Estimates, from a fitted model

Columns: ML-estimated formation enthalpy [eV/atom]; ML-estimated Young's modulus [GPa]; ML-estimated polycrystalline bulk modulus [gigapascals]; ML-estimated average atomic volume [Å³]
Sm₂(GeN₂)₃ = -0.84 205 150 13.60
Sr₂Al = -0.15 28.3 23 38.2
Tl₄Ge₃ = 0.10 37.1 41 26.4
Sr3Se4 = -1.93 56 42 29.1
La₀.₅₁Bi₁.₄₉S₃ = -0.84 59 49 25.2
Li₂NaNdCl₆ = -2.33 32.9 27 22.9
FeAl₂ = -0.30 213 130 13.07
CaY₂CBr₄ = -1.82 40.3 30 27.1
SmAgSe2 = -1.38 62 56 25.0
INO = 0.24 15.3 10 24.7
Cr4S3 = -0.67 126 90 14.57
K₃PrF₆ = -3.53 41.2 34 18.85
CuRh = 0.03 188 190 12.83
Eu₅Si₄ (space group No. 92) = -0.69 70 45 27.1
CIBr = 0.28 15.7 11 30.2
Li₂Pb = -0.36 38.7 28 19.32
CaF3 = -3.22 63 57 12.78
LiH₂ClO₃ = -0.77 27.0 19 11.59
tin ditelluride = -0.21 36.7 29 31.5
Cu₃S₂ICl = -0.37 40.2 41 21.2
HfAl₀.₃₅Zn₂.₆₅ (space group No. 221) = -0.32 149 110 16.28
CaAgTa₃O₉ (space group No. 54) = -2.87 200 160 12.49
Ag₀.₂Te₀.₈ = -0.02 42.8 38 29.6
NdMn₃Br₉ = -1.47 24.2 21 29.2
Te0.01P0.99 (space group Cmce) = -0.03 47.7 25 20.1
In16S7 = -0.38 46.4 38 25.1
GeB₄O₇ = -2.43 249 140 8.53
Nd₀.₄Y₀.₆CoO₂.₉₉₂ = -2.61 240 190 10.56
Mn2Al = -0.20 244 150 12.41
Zr₂In₁₂Pt₂Rh₃ = -0.55 123 110 19.93
praseodymium niobate = -3.39 131 130 13.57
TiCl₁.₂F₀.₃ (space group No. 225) = -1.91 55 34 19.56